crystal & functional & remark & formation energy [eV/atom] \\
\hline
melt-quenched amorphous 30.5In$_{2}$O$_{3}$·22.1Ga$_{2}$O$_{3}$·30.5SnO$_{2}$·16.8WO$_{3}$ & ML-r2SCAN+rVV10 & a learned potential made the glass & -1.90 \\
melt-quenched amorphous Si$_{53}$H$_{47}$ (at.%, 1.439 g/cm3) & ML-r2SCAN+rVV10 & a learned potential made the glass & 0.14 \\
amorphous Sn60Zn34Mg6 oxide & ML-r2SCAN+rVV10 & a learned potential made the glass & -1.76 \\
amorphous As42K39Si19 oxide & ML-r2SCAN+rVV10 & a learned potential made the glass & -2.11 \\
amorphous Sb34In27Se39 & ML-r2SCAN+rVV10 & a learned potential made the glass & -0.26 \\
melt-quenched amorphous 31.8La$_{2}$O$_{3}$·48.5SiO$_{2}$·19.7Nb$_{2}$O$_{5}$ & ML-r2SCAN+rVV10 & a learned potential made the glass & -3.32 \\
melt-quenched amorphous Hf$_{0.89}$Si$_{0.07}$Ta$_{0.04}$O$_{1.545}$N$_{0.316}$ & ML-r2SCAN+rVV10 & a learned potential made the glass & -3.29 \\
amorphous B80H10O5Si5 at 2.023 g/cm³ & ML-r2SCAN+rVV10 & a learned potential made the glass & 0.03 \\
melt-quenched amorphous 73In$_{2}$O$_{3}$·27Lu$_{2}$O$_{3}$ & ML-r2SCAN+rVV10 & a learned potential made the glass & -2.29 \\
amorphous Fe89Zr11 oxynitride with 34% N & ML-r2SCAN+rVV10 & a learned potential made the glass & -1.47 \\
amorphous Hf70Sr22B8 oxynitride with 17% N & ML-r2SCAN+rVV10 & a learned potential made the glass & -3.22 \\
amorphous Ga79Sc21 oxynitride with 43% N & ML-r2SCAN+rVV10 & a learned potential made the glass & -1.68 \\
melt-quenched amorphous Fe$_{53}$Si$_{9}$B$_{35}$P$_{3}$ & ML-r²SCAN & a learned potential made the glass & -0.04 \\
melt-quenched amorphous 76.5SnO$_{2}$·19.1In$_{2}$O$_{3}$·4.3Al$_{2}$O$_{3}$ & ML-r2SCAN+rVV10 & a learned potential made the glass & -1.85 \\
melt-quenched amorphous 54TiO$_{2}$·29GeO$_{2}$·17ZrO$_{2}$ & ML-r2SCAN+rVV10 & a learned potential made the glass & -2.89 \\
melt-quenched amorphous Ga$_{25}$Si$_{34}$Te$_{27}$Se$_{14}$ & ML-r2SCAN+rVV10 & a learned potential made the glass & -0.13 \\
amorphous Si58Y42 oxynitride with 42% N & ML-r2SCAN+rVV10 & a learned potential made the glass & -2.53 \\
amorphous Cu oxynitride with 10% N & ML-r2SCAN+rVV10 & a learned potential made the glass & -0.81 \\
melt-quenched amorphous 64.2Ga$_{2}$O$_{3}$·19.3Al$_{2}$O$_{3}$·16.5ZrO$_{2}$ & ML-r2SCAN+rVV10 & a learned potential made the glass & -2.41 \\
a-Fe$_{89}$Ta$_{4}$B$_{7}$ & ML-r²SCAN & a learned potential made the glass & 0.11 \\
melt-quenched amorphous Te$_{29}$S$_{71}$ & ML-r2SCAN+rVV10 & a learned potential made the glass & 0.13 \\
melt-quenched amorphous 70.1HfO$_{2}$·23.4La$_{2}$O$_{3}$·6.5Y$_{2}$O$_{3}$ & ML-r2SCAN+rVV10 & a learned potential made the glass & -3.77 \\
melt-quenched amorphous Si$_{0.59}$B$_{0.31}$Ta$_{0.1}$O$_{1.573}$N$_{0.215}$ & ML-r2SCAN+rVV10 & a learned potential made the glass & -2.58 \\
amorphous La57Ti20Zr17In6 oxide & ML-r2SCAN+rVV10 & a learned potential made the glass & -3.59 \\